Crystal	Theory	Remark	Barrier height Φ_Bn [eV]
TaSe3 (001)/CaO (100)	ML-r2SCAN+rVV10 with HSE06 band edges	this method failed a lab check	4.5
In (101)/hexagonal CuI (0001)A	ML-r2SCAN+rVV10 with HSE06 band edges	this method failed a lab check	1.8
YB6 (110)/PdP2O6 (210)	ML-r2SCAN+rVV10 with HSE06 band edges	this method failed a lab check	2.5
Ru (10-11)/GaP (110)	ML-r2SCAN+rVV10 with HSE06 band edges	this method failed a lab check	1.0
Gd2BiO2 (101)/Dy2O3 (110)	ML-r2SCAN+rVV10 with HSE06 band edges	this method failed a lab check; 4f levels left out	1.9
Al (110)/NaMgAs (001)	ML-r2SCAN+rVV10 with HSE06 band edges	this method failed a lab check	0.6
IrO2 (110)/AlP (110)	ML-r2SCAN+rVV10 with HSE06 band edges	this method failed a lab check	1.1
Cmcm LaRh(010) on Pnma Ca2Sn(001)	ML-r2SCAN+rVV10 with HSE06 band edges	this method failed a lab check	0.4
MoSi2 (001)/tetragonal PbTiO3 (100)	ML-r2SCAN+rVV10 with HSE06 band edges	this method failed a lab check	0.4
NdGa2 (0001)/hexagonal MoTe2 (0001)	ML-r2SCAN+rVV10 with HSE06 band edges	this method failed a lab check; 4f levels left out	0.3
NiTe2 (0001)/Sr2TiO4 (001)	ML-r2SCAN+rVV10 with HSE06 band edges	this method failed a lab check	2.5
Be (10-10)/rhombohedral GeTe (11-20)	ML-r2SCAN+rVV10 with HSE06 band edges	this method failed a lab check	0.6